Surrogate-model predictions

rhombohedral LiPb(11-20)/tetragonal InBi(001) junction | ML-estimated r²SCAN+rVV10 | W_sep: 0.59 J m⁻²
cubic LaMg(100)/cubic InAs(110) junction | ML-estimated r²SCAN+rVV10 (remark: this method failed a lab check: work of separation) | W_sep: 1.98 J m⁻²
tetragonal MnPd(001)/orthorhombic SrHfO3(001) junction | ML-estimated r²SCAN+rVV10 (remark: this method failed a lab check: work of separation) | W_sep: 1.54 J m⁻²
cubic Fe(110)/tetragonal Hf2Ge(101) junction | ML-estimated r²SCAN+rVV10 | W_sep: 3.41 J m⁻²